Estimates for ideal, clean interfaces

Crystal  Theory  Remark  Ideal work of separation (W_sep) [J m⁻²]
TiSe(10-10) [P63/mmc] on a Li3Sb(100) [Fm-3m] substrate  ML-r2SCAN+rVV10  this method failed a lab check: work of separation  0.57
Hf3AlN(001) [Cmcm] on a CaPdF6(01-12) [R-3] substrate  ML-r2SCAN+rVV10  this method failed a lab check: work of separation  6.82
Pm-3m SrTl(100) on Pm-3m RbCaF3(100)  ML-r2SCAN+rVV10  this method failed a lab check: work of separation  0.53
MgAl2Se4(0001) [R-3m] on an Ag3AsS3(11-20) [R3c] substrate  ML-r2SCAN+rVV10  -  0.25
MnIr(110) [P4/mmm] on an IrO2(110) [P42/mnm] substrate  ML-r2SCAN+rVV10  -  3.47
I41/amd YSi2(001) on P63/mmc Pt2Si3(0001)  ML-r2SCAN+rVV10  -  2.48
Li2PdO2(011) [Immm] on a MnF2(101) [P42/mnm] substrate  ML-r2SCAN+rVV10  -  0.87
SiS2(110) [Ibam] on a FeS2(100) [Pa-3] substrate  ML-r2SCAN+rVV10  -  0.33